1. cubic YIn7 (Fm-3m), (110) surface: ML-r2SCAN surface energy 0.55 J m⁻²
2. orthorhombic BaYAgTe3 (Cmcm), Zr-on-Y substitution (Zr_Y): ML-r2SCAN+rVV10 with HSE06 band edges (remark: further charges may be stable) (1+/0) donor level above the valence band 0.86 eV
3. amorphous Al73Co18Nb9: ML-r2SCAN (remark: a learned potential made the glass) density 4.46 g/cm3
4. hexagonal MgSi2N4 (P63/mmc): ML-r2SCAN formation energy -0.92 eV per atom
5. amorphous Hf0.72Zr0.2Y0.08O1.96: ML-r2SCAN+rVV10 (remark: a learned potential made the glass) per-atom formation energy -3.74 eV per atom
6. rhombohedral Ti3FeCoTe3Se12 (R-3): ML-r2SCAN incompressibility 36.1 GPa
7. orthorhombic ZnTiOF4 (Pbcm): ML-HSE06 (remark: without LO-TO splitting) maximum zone-center phonon frequency (no LO-TO splitting) 831 cm^-1
8. CsLuMnS3 (P21212): ML-r2SCAN+rVV10 incompressibility 38.2 GPa
9. orthorhombic TlLa3O6 (Cmc21): ML-r2SCAN predicted band gap 2.24 eV
10. tetragonal SrZnSn2O6 (P42/nmc): ML-r2SCAN+U and HSE06 ε(0) 16.9
11. Cu5Ga9TiS20 (Cm): ML-r2SCAN shear modulus μ 27.7 GPa
12. tetragonal Hf2TaP (P4/mmm): ML-r2SCAN plasma frequency 4.50 eV
13. BL InNH3F3: ML-r2SCAN+rVV10 (remark: this method failed a lab check) W_sep 0.532 J m⁻²
14. monoclinic MgTa6O16 (Pm): ML-r2SCAN incompressibility 182 GPa
15. cobalt disilicide (111) contact to ML molybdenum diselenide: ML-r2SCAN+rVV10 with HSE06 band edges (remark: this method failed a lab check) barrier height Φ_Bn 1.23 eV
16. cubic MgCo4In (F-43m): ML-r2SCAN formation energy 0.06 eV per atom
17. amorphous Se0.69Ga0.13Si0.12Sb0.06: an ML model of a learned potential density 4.11 g/cm3
18. amorphous S0.86Si0.09As0.05: ML-r2SCAN+D3 (remark: a learned potential made the glass) ΔE_form -0.14 eV per atom
19. hafnium carbide on AlGaN2 (10-10): ML-r2SCAN with HSE06 band edges (remark: this method failed a lab check) barrier height Φ_Bn 1.62 eV
20. orthorhombic Pb3ScO6 (Cmc21): ML-r2SCAN+rVV10 formation energy -1.76 eV per atom
21. CaPd2O2(SeO4) (P21/m): ML-PBEsol+U (remark: without LO-TO splitting) maximum zone-center phonon frequency (no LO-TO splitting) 822 cm^-1
22. Sn5C (P63/m): ML-r2SCAN plasma frequency 3.70 eV
23. hexagonal TaRu7 (P-6m2): ML-r2SCAN (remark: without LO-TO splitting) maximum zone-center phonon frequency (no LO-TO splitting) 242 cm^-1
24. magnesium (0001) on top of zirconium silicate (100): ML-r2SCAN+rVV10 with HSE06 band edges barrier height Φ_Bn 1.24 eV